Rough figures, taken from calculations and perturbed at random.

The predicted migration barrier (along [0 0 1]) for Li interstitial migration in ZnO (charge state +1), using approximate hybrid DFT (HSE06), is 0.8 eV.
As for the Sc-on-Al or Sc-on-Ga substitutional defect at the interface of Al<sub>0.25</sub>Ga<sub>0.75</sub>N on (0001) GaN (2.85·10¹⁴ at./cm²), the shift of the band offsets (Al0.25Ga0.75N less GaN) with approximate hybrid DFT (HSE06) comes out at 0.01 eV.
Applied to Ru interstitial migration in YOF (R-3m, rhombohedral, rhombohedral, charge state +2) (remark: r2SCAN's barrier changed by +0.42 eV from the smaller supercell to the larger, so it may not be converged in the cell's size; In r2SCAN the search met a form with two or more host atoms on other elements' sites, 3.0 eV under the path's top; If the spin changes on the way, to 2 unpaired electrons, the barrier in r2SCAN could be as low as 4.18 eV; If the spin changes on the way, to 2 unpaired electrons, the barrier in HSE06 could be as low as 4.18 eV), approximate DFT (r2SCAN) gives the upper bound on the migration barrier (in all three dimensions) as about 6.33 eV.
If you need the segregation energy from the bulk for Sn for Ge in plane 1 (site 3, with 1 Ni, 1 Ge and 2 Si as neighbours) at a contact of amorphous Ni0.50(Si,Ge)0.50 on Si0.5Ge0.5, sample 2, approximate r2SCAN (VASP, unrelaxed, k points: 2, spin orbit: False) gives -0.22 eV.
What does approximate hybrid DFT (HSE06) give for the binding energy (positive if they attract) (between neutral defects) of the N-F pair (NO–FO) in alpha-Al<sub>2</sub>O<sub>3</sub>? 5.93 eV.
Note on Si<sub>0.75</sub>Ge<sub>0.25</sub> on (001) Si with Mg substitution for either Ge or Si at the interface (0.84·10¹⁴ at./cm²) (remark: the alloy is an ordered stand-in): segregation energy (from the interior of Si) with approximate DFT (r2SCAN) is about -0.23 eV.
Approximate hybrid DFT (HSE06) binding energy (positive if they attract) (between neutral defects) for C on Al's site next to Ca on Al's site in α-Al2O3 (R-3c): 4.81 eV.
For the N-F pair (NO–FO) in α-Al<sub>2</sub>O<sub>3</sub> (R-3c, rhombohedral), approximate hybrid DFT (HSE06) gives the binding energy (positive if they attract) (F_O(+1) + N_O(+2) → F_O–N_O(+3)) as about -0.63 eV.
Density functional theory with approximate hybrid DFT (HSE06) puts the energy relative to the main interface site (as an interstitial, in the interface) for Br_i at the Ge/Si(001) heterointerface (1.69·10¹⁴ at./cm²) at about -0.04 eV.
The approximate DFT (r2SCAN) value of the lowest energy found relative to the nearest pair (charge -2, 3.61 Å apart) for Mg on Si's site next to Si on C's site in 4H-SiC (P63mc) is about -0.5 eV.
Density functional theory with approximate r2SCAN+rVV10 with HSE06 band edges puts the valence offset (film less substrate) for Pnma TaVO<sub>5</sub>(100)/Pmc2<sub>1</sub> AlInN<sub>2</sub>(110) [wurtzite (10-10)] at -2.79 eV.
Entry for Pbca HfO<sub>2</sub>(010)/P2<sub>1</sub>/c Sr<sub>2</sub>B<sub>2</sub>O<sub>5</sub>(101): approximate r2SCAN+rVV10 with HSE06 band edges valence offset (film less substrate) = 0.68 eV.
The predicted electron barrier for the Pm-3m AuZn(110)/Cmc2<sub>1</sub> Ge<sub>2</sub>ON<sub>2</sub>(110) contact (remark: this method failed a lab check: a barrier's change between two metals on one substrate), using approximate r2SCAN+rVV10 with HSE06 band edges, is 1.9 eV.
Q: What is the approximate hybrid DFT (HSE06) binding energy (positive if they attract) (between neutral defects) for the O-F pair (O<sub>i</sub>–F<sub>i</sub>) in zinc-blende SiGe (F-43m, cubic, ordered alloy) (remark: F_i can rearrange into a lower defect)? A: about 0.75 eV.
We report the approximate r2SCAN+rVV10 work of separation for P63/mmc Hf(0001) on Fm-3m YB12(111) as 8.43 J/m².
Based on approximate r2SCAN+rVV10 with HSE06 band edges, the hole barrier from the lower sheet into the upper for GaS on PtSe2 (remark: this method failed a lab check: barrier for holes) is estimated at 0.93 eV.
